Estimates for ideal, clean interfaces

Formula	Method	Remark	Result
Fm-3m Co2MnAl(111) on P63/mmc Ti2GaN(0001)	ML-r2SCAN+rVV10	-	interface separation energy 5.01 J/m^2
V8N (110)/FeCo (110) stack	ML-r2SCAN+rVV10	-	interface separation energy 5.07 J/m^2
R-3m HgIn(01-12) on Fm-3m TiC(100)	ML-r2SCAN+rVV10	-	interface separation energy 1.42 J/m^2
Cr (111)/DyH2 (110) stack	ML-r2SCAN+rVV10	-	interface separation energy 2.19 J/m^2
AlAs (100)/SiO2 (001) [P41212] stack	ML-r2SCAN+rVV10	-	interface separation energy 1.89 J/m^2
Pd3Te2 (010)/NdB3O6 (10-1) stack	ML-r2SCAN+rVV10	this method failed a lab check: work of separation	interface separation energy 0.56 J/m^2
Cu3Au (111)/VN (110) (rock salt type) stack	ML-r2SCAN+rVV10	this method has passed no lab check, and failed one on pairs that react	work of interfacial separation per unit area 2.7 J/m^2
I4/mmm WSi2(001) on P6/mmm YSi2(10-10)	ML-r2SCAN+rVV10	-	interface separation energy 2.3 J/m^2
W5Si3 (100)/ZnF2 (100) stack	ML-r2SCAN+rVV10	this method failed a lab check: work of separation	interface separation energy 1.46 J/m^2
Al (001)/SrHfO3 (001) (orthorhombic perovskite type) stack	ML-r2SCAN+rVV10	this method failed a lab check: a work of adhesion's change between two substrates	work of interfacial separation per unit area 1.35 J/m^2
Cmcm ZrSi(010) on F-43m InP(100)	ML-r2SCAN+rVV10	this method failed a lab check: work of separation	interface separation energy 2.17 J/m^2
orthorhombic BaTiO3 (100)/TlBr (110) stack	ML-r2SCAN+rVV10	-	interface separation energy 0.6 J/m^2
Pd7Se4 (100)/TiO2 (112) [I41/amd] stack	ML-r2SCAN+rVV10	this method failed a lab check: work of separation	interface separation energy 0.74 J/m^2
Fm-3m Ni(111) on R-3c InF3(01-12)	ML-r2SCAN+rVV10	this method failed a lab check: work of separation	interface separation energy 0.97 J/m^2
YGe (001)/BiF3 (010) stack	ML-r2SCAN+rVV10	this method failed a lab check: work of separation	interface separation energy 1.71 J/m^2
Mg (0001)/TaSi2 (10−11) (C40 type) stack	ML-r2SCAN+rVV10	this method has passed no lab check, and failed one on pairs that react	work of interfacial separation per unit area 1.91 J/m^2
I41/amd Mo2N(100) on Im-3m W(110)	ML-r2SCAN+rVV10	-	interface separation energy 4.47 J/m^2
Hf2Ge (211)/CuInS2 (101) stack	ML-r2SCAN+rVV10	this method failed a lab check: work of separation	interface separation energy 2.08 J/m^2
Pa-3 MgSe2(110) on F-43m AlSb(110)	ML-r2SCAN+rVV10	-	interface separation energy 1.01 J/m^2
TiO2 (110) [P42/mnm]/PbO (100) stack	ML-r2SCAN+rVV10	-	interface separation energy 0.37 J/m^2
ThNi2 (10-10)/Cs (100) stack	ML-r2SCAN+rVV10	-	interface separation energy 1.09 J/m^2
Nb3Te (110)/RuAl (110) stack	ML-r2SCAN+rVV10	-	interface separation energy 4.66 J/m^2
LaSb (100)/IrO2 (110) stack	ML-r2SCAN+rVV10	-	interface separation energy 2.68 J/m^2
Pm-3m YAg(110) on Fm-3m VH2(111)	ML-r2SCAN+rVV10	-	interface separation energy 2.08 J/m^2
P4/nmm TaMoN(001) on I4/mmm NbGa3(001)	ML-r2SCAN+rVV10	-	interface separation energy 1.81 J/m^2
HfTe2 (0001)/MgB2 (0001) stack	ML-r2SCAN+rVV10	-	interface separation energy 0.59 J/m^2
Mg (0001)/TiRe (110) stack	ML-r2SCAN+rVV10	-	interface separation energy 2.88 J/m^2
Pm-3m Ba3SnO(100) on Fd-3m HfMo2(100)	ML-r2SCAN+rVV10	-	interface separation energy 2.58 J/m^2
FeSn (10-10)/HgF2 (111) stack	ML-r2SCAN+rVV10	this method failed a lab check: work of separation	interface separation energy 2.55 J/m^2
TaAs (103)/Mo2N (100) stack	ML-r2SCAN+rVV10	-	interface separation energy 2.71 J/m^2
ZrRu (100)/HoTe (100) stack	ML-r2SCAN+rVV10	-	interface separation energy 2.63 J/m^2
Cu (110)/Bi2TeO6 (110) stack	ML-r2SCAN+rVV10	this method failed a lab check: work of separation	interface separation energy 1.93 J/m^2